At the ML-HSE06 with spin–orbit coupling level, the GaAsSb (Sb fraction 0.75)–In0.25Al0.3125Ga0.4375Sb heterointerface, (001) orientation, at the in-plane lattice constant of InP (remark: this method failed a lab check) shows a conduction band offset ΔEc (positive if lower in GaAs0.25Sb0.75) of 0.21 eV.
At the ML-r²SCAN+rVV10 level, La2O3-ZrO2-TiO2 glass (molar ratio 42.9:48.6:8.6) (remark: a learned potential made the glass) shows a mass density (ρ) of 5.89 g/cm3.
According to ML-r²SCAN+rVV10, Co(0001) on TiSi(210) (FeB structure) (remark: this method failed a lab check) has an ideal work of separation (W_sep) of 3.69 J/m².
At the ML-r²SCANh level, Mo2BaTe4 [P-1, #2] shows a low-frequency dielectric constant of 17.1.
According to ML-r²SCAN+rVV10, Pm-3m TiIr3(110) on P4/nmm AcOBr(001) (remark: this method failed a lab check) has a separation work of 0.83 J/m².
According to ML-HSE06, a Pr-for-Ca substitution in ilmenite-type SnCaO3 (remark: further charges may be stable; 4f levels left out) has an ε(+/0) − Ev of 4.76 eV.
According to an ML model of the study of a defect (r²SCAN+rVV10, against HSE06's band edges), Cd on Si's site in Ag2CdSiTe3S [Cm] (remark: further charges may be stable) has a mid-gap defect formation energy in the most favourable chemical-potential limit of 1.09 eV.
According to ML-r²SCAN, Ga6Cu6Sr [Immm, #71] has a Drude plasma frequency of 5.34 eV.
At the ML-HSE06 level, Hf2Au2Zn [P42/mnm] shows a predicted bandgap of 0.00 eV.
According to ML-r²SCAN, W8Ga5In15Y4 [Immm, #71] has a Drude plasma frequency of 2.34 eV.
At the ML-r²SCAN+rVV10 level, the (211) surface plane of GaCu2Y5 [I4/mcm, #140] shows a workfunction of 3.23 eV.
According to ML-r²SCAN+U, Ni6Li5O9 [P1, #1] has a B0 of 145 GPa.
According to ML-HSE06, a Si-for-N substitution in InMg2SbN4 [Pmn2_1, #31] (remark: further charges may be stable) has an ε(0/-) − Ev of 2.15 eV.
At the ML-r²SCAN level, the neutral Hg vacancy in Ga2HgS4 [Fd-3m, #227] (Hg-rich) shows an E_f of 2.16 eV.
At the ML-r²SCAN+rVV10 level, rock-salt HoN(100) deposited on hexagonal MnSb(10-10) (remark: this method failed a lab check) shows a separation work of 0.61 J/m².
According to ML-r²SCAN+rVV10, NbAuSe4 [P-1, #2] (remark: without LO-TO splitting) has a highest-frequency Γ mode without LO–TO splitting of 292 cm^-1.
At the ML-r²SCAN with HSE06's shift level, amorphous Ta78La12Hf10 oxide (remark: a learned potential made the glass; this method failed a lab check) shows a predicted optical band gap (Tauc) of 4.75 eV.
At the ML-r²SCAN+rVV10 with HSE06 band edges level, the rhombohedral CdCl2(0001)/monoclinic SrAl4O7(110) heterojunction, coincidence cell 2 shows a valence band offset ΔEv (positive if lower in SrAl4O7) of -2.22 eV.
According to ML-r²SCAN, HfC deposited on CdS(000-1) has an energy per unit interface area of -0.42 J/m².
According to ML-r²SCAN, Ni15Sb2Te2 [Amm2] (remark: without LO-TO splitting) has a highest-frequency Γ mode without LO–TO splitting of 292 cm^-1.
According to ML-r²SCAN+rVV10 with HSE06 band edges, the cubic NaBr(100)/MoSi2-type OsAl2(001) heterojunction has a valence band offset ΔEv (positive if lower in OsAl2) of -3.83 eV.
At the ML-HSE06 level, Ca2Li2Si5O13 [P-1, #2] shows a low-frequency dielectric constant of 7.3.
According to ML-r²SCAN, Ga2Pt8P [P4/mmm, #123] has a predicted bandgap of 0.00 eV.
According to ML-HSE06 with spin–orbit coupling, the InGaN (In fraction 0.25)–In0.0625Al0.6875Ga0.25N heterointerface, (0001) orientation, at the in-plane lattice constant of GaN (remark: this method failed a lab check) has a valence band offset ΔEv (positive if lower in In0.0625Al0.6875Ga0.25N) of 0.66 eV.
At the ML-r²SCAN level, Cs3Lu2AsW4O19 [P-1, #2] shows an enthalpy of formation of -2.55 eV per atom.
According to ML-r²SCAN, the neutral S vacancy in AgCaAsS3 [P2_13, #198] (S-rich) has an E_f of 1.73 eV.
According to ML-r²SCAN, the (001) surface of Cd5TlO [P4/mmm] has a meta-GGA (r2SCAN) adsorption energy for *S of -0.56 eV.
According to ML-r²SCAN, the (001) surface plane of Ta2TiC3 [P4/nmm, #129] has a surface energy of 1.67 J/m².
At the ML-HSE06+D3 level, InAl7Sb8 [F-43m] shows an enthalpy of formation of -0.21 eV per atom.
According to ML-r²SCAN+rVV10, Sn3AgPd2Th2Tm [P3m1, #156] has a B0 of 102 GPa.
At the ML-HSEsol level, CdAl2Te4 [I-4] (remark: without LO-TO splitting) shows a highest-frequency Γ mode without LO–TO splitting of 333 cm^-1.
At the ML-r²SCAN with hybrid band edges level, amorphous ErHoO3 on SiGe3 (remark: a learned potential made the glass; this method failed a lab check; 4f levels left out) shows a conduction band offset ΔEc (positive if lower in SiGe3) of 2.23 eV.